Machine-learning estimates, not calculations

| crystal | method | work of separation per unit area [J m⁻²] |
|---|---|---|
| SnSe(100) [Pnma]/CaMg2Bi2(0001) interface | ML-estimated r2SCAN+rVV10 | 0.58 |